ML-r2SCAN shifted to the HSE06 gap predicts that Y2Te2S [Fddd] has an estimated E_onset − Eg of 0.841 eV.